Rb2SnAs2O6 (R-3m) by ML-r²SCAN+rVV10 => shear modulus 34 GPa
Zn2Si (Pnma), Zn_i diffusion, path: the easiest by ML-r²SCAN on a learned potential's paths => migration energy barrier 0.1 eV
a-ZrO2–crystalline Mo3TaC4 interface by ML-r2SCAN (remark: a learned potential made the glass; this method failed a lab check) => gate electrode EWF 4.1 eV
barium tetragermanate (P321), substitutional Fe on the Ge site (Fe_Ge) by ML-r²SCAN with HSE06 band edges (remark: further charges may be stable) => (0/-) level relative to the valence band maximum 2.5 eV
a-As18In32S29Se21 by ML-r²SCAN+rVV10 (remark: a learned potential made the glass) => formation energy per atom -0.4 eV atom⁻¹
monolayer ZrNCl on Ag(110) by ML-r²SCAN+rVV10 => rigid work of separation 0.5 J/m²
Ta–Si–Ti–Hf–O glass (22.7 at.% Ta, 2.7 at.% Si, 2.4 at.% Ti, 1.8 at.% Hf and 70.5 at.% O) by ML-r2SCAN (remark: a learned potential made the glass) => DC dielectric constant 17
AsS glass (atomic ratio As:S = 44:56) by ML-r²SCAN+D3 (remark: a learned potential made the glass) => formation energy per atom -0.1 eV atom⁻¹